| Formula | Theory | Interfacial energy per unit area (γ_int) [J/m2] |
|---|---|---|
| YZn/GaSb(001) | ML-DFT-r2SCAN | -0.86 |
| TiPt8/InAlP2(110) | ML-DFT-r2SCAN | -0.20 |
| AuSn/AlGaSb2(001) | ML-DFT-r2SCAN | 0.44 |
| Hf5Ga3/Si(001), with Be segregation | ML-DFT-r2SCAN | 0.31 |
| VPd2/ZnS(001) | ML-DFT-r2SCAN | 0.92 |
| TiSb2 on c-BN(001) | ML-DFT-r2SCAN | 3.82 |
| PdTe/Si(110) | ML-DFT-r2SCAN | 0.29 |
| TiSi2/AlAs(001) | ML-DFT-r2SCAN | 1.23 |